Machine-learning estimates, not calculations

P63/mcm Zr5Si3(0001) on Cmcm NiB(111); ML-r2SCAN+rVV10; separation work 3.38 J/m2
inverse perovskite Ti₃AlN(110)/monoclinic HgCdO₂(11-1) junction; ML-r2SCAN+rVV10 (remark: this method failed a lab check: work of separation); separation work 4.49 J/m2